A fitted model's guesses for real and hypothetical materials (not first-principles results).

When Mo2SiS6 [Pnma] is calculated with ML-r²SCAN, the estimated VBM–CBM gap is 1.19 eV.
We ran ML-r²SCAN on Mn4Al6In3Bi3Au6 [P1] and found that its estimated VBM–CBM gap is 0.00 eV.
When C18H32O22Y2 [P-1] is calculated with ML-r²SCAN+rVV10, the estimated VBM–CBM gap is 3.79 eV.
We ran ML-r²SCAN on LiSiF4 [P4/mmm] and found that its estimated VBM–CBM gap is 5.25 eV.
We ran ML-r²SCAN+rVV10 on Pd6Al [R-3m] and found that its estimated VBM–CBM gap is 0.00 eV.
When Ca2Cu3Pd [Fmmm] is calculated with ML-r²SCAN, the estimated VBM–CBM gap is 0.00 eV.
We ran ML-r²SCAN+rVV10 on Ti11Se8 [Imma] and found that its estimated VBM–CBM gap is 0.00 eV.
We ran ML-r²SCAN on Zr3VCd4Fe8 [P4/mmm] and found that its estimated VBM–CBM gap is 0.00 eV.